Estimated by a model fitted to DFT

Calculations on TaGe$_2$(10$\bar{1}$1) [P6$_2$22] with a Bi$_3$Se$_4$(0001) [R$\bar{3}$m] overlayer with estimated r²SCAN+rVV10 yield a work of separation of 1.1 J/m².
Calculations on Ce(111)/O-terminated PtCoO$_2$(0001) with estimated r²SCAN+rVV10 (remark: this method has passed no lab check, and failed one on pairs that react) yield a work of separation of 5 J/m².
Calculations on AlO$_2$H(100) [Pnma] with a ScSe(100) [Fm$\bar{3}$m] overlayer with estimated r²SCAN+rVV10 (remark: this method failed a lab check: work of separation) yield a work of separation of 0.3 J/m².
With estimated r²SCAN+rVV10, we obtain for FeSn(0001) [P6/mmm] with a W(110) [Im$\bar{3}$m] overlayer a work of separation of 4.7 J/m².
Calculations on Fd-3m ZnCr2O4(100) on R-3m KSmS2(10-14) with estimated r²SCAN+rVV10 yield a work of separation of 1.3 J/m².
Calculations on CaTi$_2$O$_4$(001) [Cmcm] with a ThTe(110) [Pm$\bar{3}$m] overlayer with estimated r²SCAN+rVV10 yield a work of separation of 1.5 J/m².
Calculations on RbLuO$_2$(0001) [R$\bar{3}$m] with a BaMoO$_4$(101) [I4$_1$/a] overlayer with estimated r²SCAN+rVV10 yield a work of separation of 0.5 J/m².
Calculations on P4/mmm CuAu(001) on R-3m CuFeO2(01-12) with estimated r²SCAN+rVV10 (remark: this method failed a lab check: work of separation) yield a work of separation of 1.7 J/m².
Calculations on Pnnm PtGe2(110) on Fm-3m HfN(100) with estimated r²SCAN+rVV10 yield a work of separation of 1.8 J/m².
Calculations on BaCu$_2$S$_2$(101) [Pnma] with a HfTe$_5$(010) [Cmcm] overlayer with estimated r²SCAN+rVV10 (remark: this method failed a lab check: work of separation) yield a work of separation of 0.7 J/m².
With estimated r²SCAN+rVV10, we obtain for BPO$_4$(100) [I$\bar{4}$] with a SrMg(100) [Pm$\bar{3}$m] overlayer (remark: this method failed a lab check: work of separation) a work of separation of 1.1 J/m².
Calculations on SrSnO$_3$(010) [Pnma] with an AgIn$_5$Se$_8$(001) [P$\bar{4}$2m] overlayer with estimated r²SCAN+rVV10 yield a work of separation of 0.6 J/m².
With estimated r²SCAN+rVV10, we obtain for TiGa$_3$(101) [I4/mmm] with a ScPt$_3$(111) [Pm$\bar{3}$m] overlayer a work of separation of 3.7 J/m².
With estimated r²SCAN+rVV10, we obtain for HgF$_2$(100) [Fm$\bar{3}$m] with a VFeSb(100) [F$\bar{4}$3m] overlayer a work of separation of 3.4 J/m².
Calculations on Pm-3m YB6(110) on P63/mcm Zr5Si3(10-10) with estimated r²SCAN+rVV10 yield a work of separation of 4.5 J/m².
With estimated r²SCAN+rVV10, we obtain for R-3c LaCuO3(01-12) on F-43m GaN(110) (remark: this method failed a lab check: work of separation) a work of separation of 2.1 J/m².